Learned estimates of DFT results for known or invented materials (not calculations)

## 82.4ZrO2·17.6Y2O3 glass
ML-r2SCAN with HSE06's shift results
remark: a learned potential made the glass; this method failed a lab check
predicted Tauc gap: 5.17 eV

## interface of In0.375Ga0.625As0.375Sb0.625 with InxGa1−xSb (x = 0.3125), strained to In0.3125Ga0.6875Sb (110)
ML-HSE06 + SOC results
remark: this method failed a lab check
hole barrier from the first layer into the second: -0.11 eV